# Surrogate-model predictions for known or invented materials

With ML-DFT-HSE06, we obtain for Sr5SiTi4O15 (R-3m) an estimated Eg^SOC of 3.42 eV. With ML-r2SCAN+rVV10, we obtain for Ca6TeS5 (C2/m, #12) an estimated Eg^SOC of 2.20 eV. Calculations on BaLaMnBiO6 (P1, #1) with ML-r2SCAN+U yield an estimated Eg^SOC of 0.90 eV. Calculations on Sr3Ni3Pb2O8 (R3m, #160) with ML-DFT-HSE06 yield an estimated Eg^SOC of 2.71 eV.